# Surrogate-model predictions

With ML-r²SCAN with HSE06 band edges, we obtain for a VNi2 contact on AlN(0001) (remark: this method failed a lab check) a Schottky barrier Φn of 2.93 eV. Calculations on Li4Be4Zn5As4Se5 (space group Cmcm) with ML-r²SCAN+rVV10 yield a Tr(κL)/3 of the isotopically pure material at room temperature (BTE, r2SCAN functional) of 2.99 W/m·K.